{"compound": "Sc₁₀As₃P₃", "space_group": "P-62m", "method": "ML-r2SCAN", "minimum plasma frequency [eV]": 2.07}